{"compound": "CaZr2TeO8", "space_group": "Cmmm", "system": "(101) surface", "method": "ML-r²SCAN+rVV10", "E_vac − E_VBM [eV]": 6.65}